Calculated results with some random noise added

approximate HSE gives Si on Hf's site next to Sr on Hf's site in HfZrO4 in Pc (an ordered alloy) a pairing energy for Si_Hf× + Sr_Hf′′ ⇌ (Si_Hf–Sr_Hf)′′ (energy cost of separating the pair) of 0.36 eV.
approximate HSE gives the Si_Zn–F_O pair in wurtzite zinc oxide in P6₃mc, hexagonal a pairing energy for n-type limit, EF = Ec (energy cost of separating the pair) of -1.31 eV.
approximate HSE predicts that the Zn_Al–N_O pair in alpha-aluminum oxide (remark: N_O–Zn_Al(+4) may not be converged) has a pairing energy for N_O••• + Zn_Al• ⇌ (N_O–Zn_Al)•••• (energy cost of separating the pair) of 1.56 eV.
approximate HSE predicts that Zr on Ga's site next to a vacancy of O in β-Ga2O3 in C2/m has a pairing energy for n-type limit, EF = Ec (energy cost of separating the pair) of -0.41 eV.